Sr6Y2Ga4O15 (C2), interstitial H, in the growth that favours it most
functional: ML-r2SCAN with HSE06 band edges
remark: further charges may be stable
formation energy (EF = Eg/2): 0.40 eV